Values estimated by a neural network for possibly hypothetical materials.

When glassy (SiO2)0.701(Ta2O5)0.24(La2O3)0.058 is calculated with ML-r²SCAN (remark: a learned potential made the glass), the estimated gap with tail states is 3.98 eV.
When VCoNa<sub>2</sub>O<sub>4</sub>(110) surface (Pmn2<sub>1</sub>) is calculated with ML-r²SCAN, the surface energy is 0.47 J/m².
When a fluorine dopant on a sulfur site in NiAgSbS<sub>3</sub> (P2<sub>1</sub>2<sub>1</sub>2<sub>1</sub>) is calculated with ML-r2SCAN with HSE06 band edges (remark: further charges may be stable), the transition level above valence band (0/-1) is 1.41 eV.
We ran ML-r2SCAN+rVV10 on Nb<sub>2</sub>W<sub>3</sub>(101) surface (I4/mmm) and found that its work function is 3.94 eV.
We ran ML-r2SCAN+rVV10 with HSE06 band edges on a TaTe<sub>2</sub>(20-1) (C2/m)/CaCO<sub>3</sub>(10-14) (R-3c) Schottky contact (remark: this method failed a lab check) and found that its electron barrier is 4.62 eV.
We ran ML-r2SCAN with HSE06 band edges on Li on Zn's site in Cu2ZnSnSe2S2 (Pmn21) (in the growth that favours it most) (remark: further charges may be stable) and found that its formation energy with Fermi level in mid gap is 0.21 eV.
We ran ML-r2SCAN with HSE06 band edges on a sulfur dopant on a nitrogen site in SnMg<sub>2</sub>GeN<sub>4</sub> (Pmn2<sub>1</sub>) (remark: further charges may be stable) and found that its transition level above valence band (+1/0) is 2.70 eV.
When Zr3H (R-3m) is calculated with ML-r²SCAN, the formation energy is -0.19 eV per atom.
We ran ML-r2SCAN with hybrid band edges on the a-Sn<sub>0.9</sub>Si<sub>0.1</sub>O<sub>2</sub>–Si interface (remark: a learned potential made the glass; this method failed a lab check) and found that its electron barrier is -1.25 eV.
When a film of Ho<sub>2</sub>O<sub>2</sub>Se(01-11) (P-3m1) on CdCN<sub>2</sub>(01-12) (R-3m), coincidence cell 3 is calculated with ML-r2SCAN+rVV10 (remark: this method failed a lab check), the work of separation is 0.76 J/m².
We ran ML-HSE06 on BaSeBN(101) surface (Pnma) (from the bulk band edges) and found that its ionization energy is 5.10 eV.
We ran ML-MS2 on Ga<sub>8</sub>RuY<sub>2</sub> (P4/mmm) and found that its bulk modulus is 89 GPa.